Q: What does ML-r2SCAN give for hexagonal Cu1 O14 Pb3 Si5 in P63mc?
A: The predicted energy band gap is 1.56 eV.

Task: estimate the ML-r2SCAN result for hexagonal C32 Mg3 Si32 Zn2 in P-6m2.
Answer: predicted energy band gap 0.59 eV